the tetragonal Ga₂Ge₃S(105) surface (I4̄m2, No. 119) was studied in ML-r²SCAN+rVV10, where its surface energy per unit area equals 1.0 J/m2. The (320) surface of SrAl2Te2Se2 (P-1) was studied in an ML model of the study of adsorption in HSE06 (starting from r²SCAN+rVV10's structures), where its HSE06 ΔE_ads(S) equals 0.1 eV. Within ML-r²SCAN, hexagonal TiCuGe (P6̄2m, No. 189) is found to have an intrinsic resistivity at 300 K of 84 μΩ·cm. Within ML-HSE06+SOC, In0.0625Ga0.9375As/GaAs on GaAs(001) (remark: this method failed a lab check) is found to have a VBO (In₀.₀₆₂₅Ga₀.₉₃₇₅As − GaAs) of 0.0 eV. Sn(110) [I4₁/amd] deposited on BaZrO₃(100) [Pm3̄m] was studied in ML-r²SCAN+rVV10 (remark: this method failed a lab check), where its W_sep equals 0.7 J/m2. TiFe₂Ga in contact with ZnO(101̄0) was studied in ML-r²SCAN with HSE06 band edges (remark: this method failed a lab check), where its n-type SBH equals -0.3 eV. Within ML-r²SCAN+rVV10 with HSE06 band edges, La₂O₂S(0001) [P3̄m1]/CuInSe₂(103) [I4̄2d], fit 2 is found to have a VBO (La₂O₂S − CuInSe₂) of -1.2 eV. amorphous B0.8Ga0.2O1.5 on Si was studied in ML-r²SCAN with hybrid band edges (remark: a learned potential made the glass; this method failed a lab check), where its CBO (B₀.₈Ga₀.₂O₁.₅ − Si) equals 2.4 eV. Within ML-HSE06, trigonal MgNiClO₆ (P312, No. 149) is found to have an estimated E_gap of 1.9 eV. tetragonal Sr₃Np₂CoRhO₁₁ (I4, No. 79) (temp. 300 K) was studied in ML-r²SCAN+U, where its phonon thermal conductivity of the isotopically pure crystal equals 2.4 W/(m·K). the triclinic Y₃CuO₅(011) surface (P1, No. 1) was studied in ML-RPBE, where its ΔE_H (RPBE) equals 0.4 eV. Within ML-r²SCAN, trigonal Hf₂Zr₂Hg₂C₃ (P3̄m1, No. 164) is found to have a shear modulus of 77 GPa. La(NH)Cl (P-3m1) was studied in ML-r²SCAN, where its r2SCAN-calculated ε_inf equals 3.8. monoclinic Na₅Hf₂F₁₃ (C2/m, No. 12) was studied in ML-r²SCAN, where its ε_inf equals 2.0. monoclinic Ca₂In₃Ge (Cm, No. 8) was studied in ML-r²SCAN, where its shear modulus equals 18 GPa. Pnma TlAgTe(100) on I-4 Ni3P(100) was studied in ML-r²SCAN+rVV10 (remark: this method failed a lab check), where its W_sep equals 1.5 J/m2. rhombohedral Sr₅Ge₂ (R3̄m, No. 166) was studied in ML-r²SCAN, where its free-carrier plasma frequency equals 1.2 eV. orthorhombic CaGaC₃ (Pmmm, No. 47) was studied in ML-r²SCAN, where its heat of formation equals -0.2 eV per atom. tetragonal AgZnInTe₃ (I4̄2d, No. 122) was studied in ML-r²SCAN, where its r2SCAN-calculated ε_inf equals 9. GaNb on amorphous Al2O3 was studied in ML-r²SCAN (remark: a learned potential made the glass; this method failed a lab check), where its eWF equals 4.2 eV. Within ML-r²SCAN, a crystalline HfSnN₂/a-Al₂O₃ stack (remark: a learned potential made the glass) is found to have an unrelaxed work of adhesion of 1.2 J/m2. Pbcn MgTe2O5(010) on R-3m Sr2NBr(10-14) was studied in ML-r²SCAN+rVV10 with HSE06 band edges, where its VBO (MgTe₂O₅ − Sr₂NBr) equals -0.9 eV. Within ML-r²SCAN+rVV10, monoclinic Cs₃TlW₂S₈ (Pc, No. 7) is found to have a K0 of 16 GPa. Bismuth-site indium in high-temperature monoclinic BiPO₄ (at the chemical potential limit most favorable to the defect) was studied in ML-r²SCAN with HSE06 band edges (remark: further charges may be stable), where its formation energy with the Fermi level at midgap equals 1.0 eV.